Estimated by a model fitted to DFT

- monoclinic HfO2 in P21/c, complex of a Sc_Hf substitution and a beryllium interstitial: surrogate HSE06 (remark: shallow levels aren't counted) thermodynamic charge transition level (+1/-1) from the valence band 4.66 eV